# Estimates from a network trained on simulations for real and hypothetical materials (not first-principles results)

Within ML-HSE06 + SOC, Si/Cd0.25Mg0.75Se on Al0.875Ga0.125As(001) (remark: this method failed a lab check) is found to have an electron barrier from the first layer into the second of 0.52 eV.

Al$_{0.875}$Ga$_{0.125}$As$_{0.1875}$Sb$_{0.8125}$/In$_{0.25}$Al$_{0.75}$As$_{0.5}$Sb$_{0.5}$, strained to In$_{0.75}$Al$_{0.25}$As (001) was studied in ML-HSE06 + SOC (remark: this method failed a lab check), where its electron barrier from the first layer into the second equals -0.03 eV.

ZnSe$_{0.875}$Te$_{0.125}$/Al$_{0.4375}$Ga$_{0.5625}$As, strained to InP (001) was studied in ML-HSE06 + SOC (remark: this method failed a lab check), where its electron barrier from the first layer into the second equals 0.11 eV.

Within ML-HSE06 + SOC, InAs/InSb, strained to CdTe (001) (remark: this method failed a lab check) is found to have an electron barrier from the first layer into the second of 0.70 eV.

In$_{0.375}$Ga$_{0.625}$As$_{0.5625}$Sb$_{0.4375}$/ZnTe, strained to InAs (110) was studied in ML-HSE06 + SOC (remark: this method failed a lab check), where its electron barrier from the first layer into the second equals 1.27 eV.

Within ML-HSE06 + SOC, GaAs0.125Sb0.875/AlAs0.8125Sb0.1875 on In0.375Ga0.625As(001) (remark: this method failed a lab check) is found to have an electron barrier from the first layer into the second of -0.18 eV.

In$_{0.3125}$Ga$_{0.6875}$As/InAs$_{0.875}$Sb$_{0.125}$, strained to GaAs (110) was studied in ML-HSE06 + SOC (remark: this method failed a lab check), where its electron barrier from the first layer into the second equals -0.36 eV.

Within ML-HSE06 + SOC, In0.8125Ga0.1875As/In0.6875Ga0.3125P on In0.625Al0.375As(001) (remark: this method failed a lab check) is found to have an electron barrier from the first layer into the second of 0.51 eV.

InAs/CdS, strained to Ge (110) was studied in ML-HSE06 + SOC (remark: this method failed a lab check), where its electron barrier from the first layer into the second equals 0.10 eV.

Within ML-HSE06 + SOC, In$_{0.25}$Al$_{0.75}$Sb/In$_{0.8125}$Ga$_{0.1875}$P$_{0.75}$Sb$_{0.25}$, strained to Ge (001) (remark: this method failed a lab check) is found to have an electron barrier from the first layer into the second of -0.12 eV.

Within ML-HSE06 + SOC, In$_{0.6875}$Ga$_{0.3125}$As/In$_{0.6875}$Al$_{0.3125}$As$_{0.875}$Sb$_{0.125}$, strained to InAs$_{0.0625}$P$_{0.9375}$ (001) (remark: this method failed a lab check) is found to have an electron barrier from the first layer into the second of 0.36 eV.

Within ML-HSE06 + SOC, In$_{0.5625}$Ga$_{0.4375}$As/AlAs$_{0.5625}$Sb$_{0.4375}$, strained to GaSb (001) (remark: this method failed a lab check) is found to have an electron barrier from the first layer into the second of 0.94 eV.

Hg$_{0.5}$Zn$_{0.5}$Se/GaP$_{0.3125}$Sb$_{0.6875}$, strained to InP (001) was studied in ML-HSE06 + SOC (remark: this method failed a lab check), where its electron barrier from the first layer into the second equals 0.94 eV.

Al$_{0.8125}$Ga$_{0.1875}$N/Mg$_{0.375}$Zn$_{0.625}$O, strained to GaN (0001) was studied in ML-HSE06 + SOC (remark: this method failed a lab check), where its electron barrier from the first layer into the second equals -0.90 eV.

Within ML-HSE06 + SOC, In0.25Ga0.75As0.0625Sb0.9375/ZnS0.8125Se0.1875 on InP(001) (remark: this method failed a lab check) is found to have an electron barrier from the first layer into the second of -0.13 eV.

Within ML-HSE06 + SOC, In$_{0.25}$Ga$_{0.75}$As$_{0.6875}$Sb$_{0.3125}$/MgSe, strained to InP (001) (remark: this method failed a lab check) is found to have an electron barrier from the first layer into the second of 0.79 eV.

Within ML-HSE06 + SOC, GaSb/In0.5625Ga0.4375As0.625Sb0.375 on GaAs(001) (remark: this method failed a lab check) is found to have an electron barrier from the first layer into the second of -0.39 eV.

Within ML-HSE06 + SOC, In$_{0.5}$Ga$_{0.5}$P/In$_{0.0625}$Al$_{0.9375}$As$_{0.75}$P$_{0.25}$, strained to GaAs (001) (remark: this method failed a lab check) is found to have an electron barrier from the first layer into the second of -0.11 eV.

AlP0.875Sb0.125/Al0.1875Ga0.8125As0.125P0.875 on GaP(001) was studied in ML-HSE06 + SOC (remark: this method failed a lab check), where its electron barrier from the first layer into the second equals 0.58 eV.

Within ML-HSE06 + SOC, Al0.5625Ga0.4375As/Zn0.3125Cd0.4375Mg0.25S on GaAs(001) (remark: this method failed a lab check) is found to have an electron barrier from the first layer into the second of -0.61 eV.

Within ML-HSE06 + SOC, Si$_{0.15625}$Ge$_{0.84375}$/Si$_{0.28125}$Ge$_{0.71875}$, strained to Si$_{0.25}$Ge$_{0.75}$ (001) (remark: this method failed a lab check) is found to have an electron barrier from the first layer into the second of -0.09 eV.

Within ML-HSE06 + SOC, In0.5Ga0.5P/InP on InP(001) (remark: this method failed a lab check) is found to have an electron barrier from the first layer into the second of -0.18 eV.

Si$_{0.375}$Ge$_{0.625}$/Si$_{0.9375}$Ge$_{0.0625}$, strained to Ge (001) was studied in ML-HSE06 + SOC (remark: this method failed a lab check), where its electron barrier from the first layer into the second equals -0.51 eV.

Within ML-HSE06 + SOC, In$_{0.5625}$Al$_{0.3125}$Ga$_{0.125}$As/In$_{0.25}$Al$_{0.75}$As$_{0.375}$Sb$_{0.625}$, strained to Hg$_{0.6875}$Cd$_{0.3125}$Se (001) (remark: this method failed a lab check) is found to have an electron barrier from the first layer into the second of 0.89 eV.